Read every value below as a machine-learned estimate of what the stated method would give, not as a calculation or measurement. Some random noise has been added.

ML-r2SCAN+rVV10 | a layer of Li(110) on a substrate of Nb-terminated NbB₂(0001) with C at 1.20 monolayer coverage sandwiched between them (remark: this method has passed no lab check, and failed one on pairs that react) | relaxed work of adhesion | about 3.2 J m-2
With the ML-r2SCAN functional, the work of separation for Bi(0001) in contact with AlN(101̄0) across an interface containing 8.3 O atoms per square nanometre (remark: not checked against measurements) works out to 1.25 J m-2.
Based on ML-HSE06, the capture energy (drop in energy on adding one neutral interstitial to the neutral cluster) for the B interstitial held at the dopant-decorated vacancy Sn2V in Ge is estimated at 4.86 eV.
If you need the pairing energy (neutral defects, energy cost of separating the pair) for cadmium substituting for boron neighboring palladium in an interstitial position in boron nitride (F-43m, cubic), ML-HSE06 gives about 5.0 eV.
The short answer is that the ML-r2SCAN impurity-modified work of separation for Pd(111) on baddeleyite-type ZrO₂(111) with 10.1 atoms of C per square nanometre between them (remark: not checked against measurements) is 0.32 J m-2.
With exchange and correlation described by ML-HSE06, the complex binding energy (isolated defects minus complex) for neutral defects for a Mg-for-Al substitution neighboring a Hf-for-La substitution (Mg_Al–Hf_La) in rhombohedral perovskite AlLaO3 is 4.4 eV.
The ML-r2SCAN number for the segregation energy (final minus initial energy as the dopant leaves the semiconductor interior for the best interface site) of Cl at an interstitial site where a-Ca₀.₈Ge₀.₂O₁.₂ meets SiGe(100) (remark: an idealized interface; a learned potential made the glass) is -6.3 eV.
In the ML-HSE06 description of a Bi_O-Br_O pair in alpha-Al2O3 (R-3c), the binding energy of the complex (energy released on pairing) for neutral defects is 3.74 eV.
In this work, the interface segregation energy (lowest-energy interface site minus semiconductor bulk site) for interstitial vanadium at the buried interface of ZrCu₅-covered Si(111) (remark: an idealized interface) at the ML-r2SCAN level is -1.8 eV.
If you need the complex binding energy (neutral defects, positive = bound) for the Ta$_\text{In}$–H$_\text{P}$ center in ZB indium phosphide, ML-HSE06 gives 1.1 eV.
In this work, the E_b (positive = bound) for neutral defects for a P–Pd defect pair (P_{O}–Pd_{i}) in hexagonal La2O3 at the ML-HSE06 level is 3.67 eV.
For an O–Te defect pair (Oᵢ–Te_Si) in diamond cubic elemental silicon (Fd-3m, cubic), the ML-HSE06 E_bind (isolated defects minus complex) for neutral defects is 0.41 eV.
For the H–Cl complex (H_{i}–Cl_{i}) in Si-I, we find the ML-HSE06 complex binding energy (positive means attraction) for neutral defects to be 1.1 eV.
Within the ML-HSE06 approximation, the interstitial binding energy (relative to the existing neutral cluster and a distant neutral interstitial, positive if bound) for interstitial Al trapped by a cluster of two In substituted next to a vacancy in diamond-cubic Ge (Fd-3m) takes the value 3.28 eV.
When the Zr_i defect at the buried interface of Pt (fcc)-covered Si(100) (remark: an idealized interface) is treated with ML-r2SCAN, the dopant segregation energy (positive if the dopant prefers the semiconductor interior to every interface site) is about -3.57 eV.
This section concerns interstitial W sitting between the ZrGe film and the Si(100) surface (remark: an idealized interface), whose segregation energy per atom (most stable interface position minus a position inside the semiconductor) in ML-r2SCAN is -2.62 eV.
In ML-HSE06, the binding energy E_b (energy released on pairing) for neutral pair from neutral constituents associated with the Fe-Br pair (Feᵢ–Br_Ge) in zinc blende SiGe (F4̄3m, long-range-ordered alloy) is 1.96 eV.
If you need the best-site segregation energy for an interstitial B atom at an interface site in the YGa₂ (relaxed from COD 1523117)/Si(100) stack (remark: an idealized interface), ML-r2SCAN gives -3.8 eV.
